Estimates, from a fitted model

For each compound: ML-estimated thermal conductivity [W/(m K)]; ML-estimated highest phonon frequency [THz]; ML-estimated fusion temperature [K]; ML-estimated volume per atom [Å³]; ML-estimated formation energy [eV/atom]
LiAlS2: 10 14 1498 19.69 -1.50
Ca0.9Ni5Au3Se0.1: 30 8.0 1426 14.69 -0.19
Ga2In3Na2 (P21/c): 20 6.4 581 24.4 -0.16
Al0.03B0.97 (R-3m): 36 36 2015 7.59 -0.08
Cu2O5: 9 26 715 11.27 -0.23
HoLiS2: 2.9 9.6 1836 20.5 -2.10
AgIn0.92Ga0.08Te2: 1.3 5.5 1003 32.5 -0.29
Ba0.7Sr0.3SnO3: 3.8 22 2001 13.72 -2.58
Mg5P3O12F: 3.4 36 1732 10.93 -3.09
CuSe2O7: 3.2 30 709 13.97 -0.76
CsKF2: 1.2 5.8 1007 22.5 -2.92
CsHgF0.6Br2.4 (P32): 0.36 8.2 640 34.1 -1.39
La0.15Bi0.5Mn0.85Fe0.5O3.09: 2.2 21 1521 11.52 -1.92
SrIn2Se4: 1.1 7.1 1246 28.9 -1.14
SiZnSbAs: 6.8 12 1073 24.1 -0.15
MgGeSb2: 6.5 8.3 771 30.4 -0.16
AlAgSe1.9S0.1: 0.59 12 1215 23.8 -0.74
SnAg4P10: 1.5 14 1034 19.83 -0.08
K0.22Rb0.78Br: 1.7 3.3 920 40.1 -2.02
NiWC: 17 23 1965 10.59 -0.06
CuZnS: 2.2 9.4 1223 16.19 -0.51
cadmium monochloride (F-43m): 1.4 6.2 659 26.3 -0.97
RhTaMg: 17 9.7 1644 16.79 -0.38
Y2ZnO4: 6.1 19 2195 14.17 -3.32